ML-r²SCAN+rVV10 shifted to the HSE06 gap gives CsScGeCl₆ (space group #149) a refractive index at 589 nm (across c) of 1.87.

ML-r²SCAN+rVV10 and r²SCAN gives B₃InSe₆ (space group #160) a size of hydrostatic d of 3.88 pC/N.

ML-r²SCAN+rVV10 predicts that the (001) surface of ZnAl2SnO5 (space group Fmm2) (from the bulk band edges) has an electron affinity of 3.06 eV.

ML-r²SCAN+rVV10 gives AlZnIn₃F₁₄ (space group #22) a gap slope with pressure of 29 meV/GPa.

ML-r²SCAN predicts that Mg₆Sc₃ZnSn₃N₂ (space group #123) has a cohesive energy of 3.60 eV/atom.

ML-r²SCAN gives La₂Mn₂Si₂N (space group #71) a log moment slope with log volume of 0.67.

ML-r²SCAN predicts that Ba₂Yb(BO₃)₂Br (space group #11) (for T = 300 K) has a median free path (heat carriers) of 16.8 nm.

ML-r²SCAN + SOC predicts that Mg₄HgS₅ (space group #36) has a valence spin splitting coefficient α of 0.0931 eV Å.

ML-r²SCAN predicts that HfCuBN (space group #129) has a Poisson ratio of 0.258.

ML-r²SCAN gives HfAl₃Cr₂Rh₃ (space group #111) a Curie Weiss temperature of -597 K.

ML-r²SCAN gives Y₄SiGeN₂O₇ (space group #81) (for T = 300 K) a four phonon percent of heat carrying phonons scattering of 9.2.

ML-r²SCAN predicts that ScNiPtZn (space group #119) has a cohesive energy with spin-orbit coupling of 4.52 eV/atom.

ML-r²SCAN predicts that CsErZnO₃ (space group #63) has a mean phonon frequency of 260 cm-1.

ML-r²SCAN gives Nb3Ca8Ir (space group P3m1) a rms Fermi velocity of 2.53 ×10⁵ m/s.

ML-r²SCAN predicts that HfIrSb (space group #216) has a largest shear thickness coupling k2 of 0.2 %.

ML-r²SCAN+rVV10 shifted to the HSE06 gap predicts that LiMgBr3 (space group P-31m) has a birefringence at 589 nm of 0.0125.

ML-r²SCAN predicts that CaCu₄P₃ (space group #123) has an interband ε2 (1.25 eV) of 7.7.

ML-r²SCAN+U gives Ni₂HTeO₆ (space group #1) (for T = 300 K) a heat capacity weighted anharmonic linewidth percent of frequency of 2.07.

ML-r²SCAN predicts that Gd2Si (space group Pnnm) has an interband ε2 (0.75 eV) of 21.9.

ML-r²SCAN predicts that KSb2O4(PO4) (space group C2/c) has a hydrostatic bulk modulus of 83 GPa.

ML-r²SCAN shifted to the HSE06 gap predicts that Zn₃Ga₂Cr₁₂O₂₄ (space group #119) has a direct absorption at 589 nm of 0.0 per μm.

ML-HSE predicts that interstitial O in CaLa2SnO6 (space group R3) (remark: further charges may be stable) has a transition level below conduction band (+1/0) of 4.85 eV.

ML-r²SCAN+rVV10 gives HgOI (space group #160) a vibrational free energy (298 K) of -49 meV/atom.

ML-r²SCAN+rVV10 with HSE06 band edges gives P-3m1 Li2CeN2(0001) on P63mc ZnS(10-10) [4H polytype] a conduction offset (film less substrate) of -0.05 eV.